Approximate values: calculated results with some random noise added.

With approximate HSE06, the E(solute at interface) − E(solute in bulk Si₀.₅Ge₀.₅) for Cu_i at the Si₀.₅Ge₀.₅/Si(111) heterointerface (1.95×10¹⁴ per cm²) (remark: another sort of site lies lower; the alloy is an ordered stand-in) is -0.3 eV.
For Ar migration by the interstitial mechanism in SnO2 (P42/mnm, rutile, charge 0), approximate r2SCAN gives the upper bound for the barrier height of long-range 3-D migration as 2.22 eV.
When substitutional P adjacent to substitutional P (PGe–PGe) in Ge is treated with approximate r2SCAN, the energy of the lowest-lying structure found with net charge +2 and pair distance 5.68 Å, referenced to the closest pair is about -0.7 eV.
If you need the metastable charge-state transition level (4+/5+) under the CBM for Y on the Hf site adjacent to N on the O site (YHf–NO) in HfZrO₄ (Pc, an ordered alloy) (remark: the host may rearrange around N_O–Y_Hf(+4); N_O–Y_Hf(+4) may not be converged), approximate HSE06 gives about 5.75 eV.
In the approximate r2SCAN description of crystalline TiVC₂ on an amorphous ZrO₂ substrate, with 7 O/nm² at the interface (remark: a learned potential made the glass), the work per unit area to separate the interface without relaxation is 3.44 J/m^2.
Approximate HSE06 puts the pair binding energy (energy cost of separating the pair) for neutral pair from neutral constituents for P on the Te site adjacent to N on the Te site (PTe–NTe) in ZnTe at 0.19 eV.
Evaluating the pair binding energy (energy cost of separating the pair) for neutral pair from neutral constituents for Mg on Al's site next to Zr on Al's site in α-Al2O3 (R-3c) with approximate HSE06 gives about 6.08 eV.
The value we adopt for the approximate r2SCAN Arrhenius activation energy for diffusion of V(Mo)-mediated Pd(Mo) diffusion in Mo is about 4.19 eV.
Checked the approximate HSE06 energy barrier for migration along [0 1 0] for migration of the S interstitial in β-Ga₂O₃ (neutral charge state) and got about 0.63 eV.
Evaluating the metastable charge-state transition level (0/+) under the CBM for Hf on the Si site adjacent to F on the O site (HfSi–FO) in alpha-quartz SiO₂ with approximate HSE06 gives 2.32 eV.
This section concerns the Mo Σ3(111) grain boundary with N substituted at the loose site, whose segregation energy normalised per defect in approximate r2SCAN (VASP, on a learned potential's structure, cutoff ev: 450, mesh ang: 32, semicore: True) is about -2.7 eV.
Approximate r2SCAN predicts the metastable charge-state transition level (2-/-) referenced to the VBM for an Al monovacancy adjacent to Ca on the La site (VAl–CaLa) in rhombohedral LaAlO₃ (R3̄c) to be about 0.77 eV.
We report the approximate r2SCAN+rVV10 with HSE06 band edges Ec(film) - Ec(substrate) for the P4₂/mnm ZnF₂ (100)/P2₁/m ZrS₃ (001) interface as 0.54 eV.
Note that the approximate r2SCAN three-dimensional migration energy for F migration by the interstitial mechanism in Ta (Im-3m, bcc) is 0.6 eV.
